These calculated values have been blurred a little, so none is exact.

Approximate r²SCAN+rVV10 with HSE06 band edges conduction band lineup (WSeS measured from PtSe2) for a bilayer with WSeS on top of PtSe2: 0.30 eV.
Checked the approximate r²SCAN+rVV10 with HSE06 band edges conduction band lineup (GeH measured from BiTeI) for a bilayer with GeH on top of BiTeI (remark: unreliable, as it has next to no gap) and got about 2.39 eV.
With the approximate r²SCAN+rVV10 with HSE06 band edges functional, the conduction band lineup (AlOCl measured from SnO) for a bilayer with AlOCl on top of SnO works out to about 0.45 eV.
What does approximate r²SCAN+rVV10 with HSE06 band edges give for the conduction band lineup (MoS2 measured from ZrNBr) of MoS2 on ZrNBr? about 0.52 eV.
Applied to LaOBr on Bi2Te3, approximate r²SCAN+rVV10 with HSE06 band edges gives the conduction band lineup (LaOBr measured from Bi2Te3) as 2.49 eV.
Within the approximate r²SCAN+rVV10 with HSE06 band edges approximation, the conduction band lineup (PtTe2 measured from MoSTe) for a bilayer with PtTe2 on top of MoSTe takes the value about 0.02 eV.
In the case of a bilayer with WSTe on top of phosphorene, the conduction band lineup (WSTe measured from phosphorene) from approximate r²SCAN+rVV10 with HSE06 band edges is about 0.4 eV.
We report the approximate r²SCAN+rVV10 with HSE06 band edges conduction band lineup (PtSSe measured from HfNI) for a bilayer with PtSSe on top of HfNI as about -0.3 eV.
Estimated conduction band lineup (SnO measured from WSTe) for a bilayer with SnO on top of WSTe (approximate r²SCAN+rVV10 with HSE06 band edges): about 0.7 eV.
